Neural-network predictions:

ML-r²SCAN predicts that CaAs4 (I4/m) has an elastic anisotropy (universal index) of 2.1. ML-r²SCAN gives tetragonal LaY3Ga8Pt8 (P4/nmm, no. 129) a reflectivity at 450 nm of 43 %. ML-r²SCAN predicts that Mn2Pd4InSn (R-3m) has a single-crystal elastic constant C44 of 36 GPa. ML-r²SCAN predicts that orthorhombic ZnCoGa (Cmcm, no. 63) has a reflectivity at 550 nm of 49 %.